Values estimated by a neural network for possibly hypothetical materials

ML-r²SCAN+rVV10 run on tetragonal Ag₃AsS₄ [I4̄2m, tetragonal] finished: enthalpy of formation = -0.1 eV per atom
ML-r²SCAN+rVV10 run on α-Bi₂Ti₄O₁₁(201) on hexagonal InGaO₃(0001) (remark: this method failed a lab check) finished: work of separation = 1.3 J m⁻²
ML-DFT-r2SCAN run on triclinic Ru₅Pd₃Cu₂InHf₉ [P1, triclinic] finished: shear modulus G = 64 GPa
ML-r²SCAN+rVV10 run on NiTe₂/Sb₂Te₃ monolayer junction finished: work of adhesion W_adh for rigid separation = 0.3 J m⁻²
ML-HSEsol run on orthorhombic GaScMgS₄ [Pnma, orthorhombic] finished: optical permittivity ε_opt = 5.5
ML-r²SCAN+rVV10 with HSE06 band edges run on hexagonal K₃P(101̄0)/tetragonal HgF₂(101) finished: valence-band offset (K₃P minus HgF₂) = 2.5 eV
ML-r²SCAN+rVV10 with HSE06 band edges run on Cu₃Au(111) on top of rutile-type TiO₂(101) finished: φ_Bn = 0.4 eV
ML-DFT-HSE06 run on amorphous Ga₈Ge₄₉Si₁₁Se₃₂ (remark: a learned potential made the glass) finished: predicted band gap (tail states excluded) = 1.7 eV
ML-DFT-r2SCAN run on monoclinic GaMg₄NaF₁₂ [Cc, monoclinic] finished: enthalpy of formation = -3.5 eV per atom
ML-r²SCAN+rVV10 run on amorphous 68.6ZnO·16.3In₂O₃·15.1GeO₂ (remark: a learned potential made the glass) finished: elastic modulus = 94 GPa
ML-r²SCAN+rVV10 with HSE06 band edges run on Ta(110) on WO3(010) (monoclinic tungsten trioxide structure) finished: φ_Bn = -0.2 eV
ML-r²SCAN+rVV10 on a learned potential's paths run on rhombohedral Al₂Se₂S [R3̄m, rhombohedral], vacancy-mediated sulfur self-diffusion, ion charge: -2, path: the easiest finished: migration barrier E_m = 1.6 eV
ML-DFT-r2SCAN run on MoGa on amorphous ZrO2 with 4.5 O/nm² between them (remark: a learned potential made the glass) finished: work of adhesion W_ad for rigid separation = 2.6 J m⁻²
ML-DFT-r2SCAN run on Ti5Fe2Ag3 [R-3m], (11-26) surface finished: specific surface energy = 1.7 J m⁻²
ML-r²SCAN, from the Fermi surface run on rhombohedral InSc₂S [R3̄m, rhombohedral] finished: average plasma frequency = 3.7 eV
an ML model of an optimally tuned hybrid with spin-orbit coupling run on rhombohedral RhAuSe₂ [R3̄m, rhombohedral] finished: predicted bandgap = 1.0 eV